Crystal, Symmetry, System, Functional, Remark, (+/0) CTL above the VBM [eV]
MgZnSn2As4, #82, V_As defect, ML-DD-RSH-CAM, further charges may be stable, 0.46
LaZn3As3, #62, V_As defect, ML-r2SCAN+rVV10 with HSE06 band edges, further charges may be stable, 0.55
Ag2InRhO4, #164, Sr_Ag defect, ML-hybrid DFT (HSE06), further charges may be stable, 1.78
Cs3La9Ga4Se18S3, R3m, Sn on La's site, ML-hybrid DFT (HSE06), further charges may be stable, 0.83